Surrogate-model predictions for possibly hypothetical materials (not calculations).

ML-r2SCAN with HSE06 band edges run on Ca2PtSnO6 (P21/c), V on Sn's site (remark: further charges may be stable) finished: transition level above valence band (+1/0) = 1.2 eV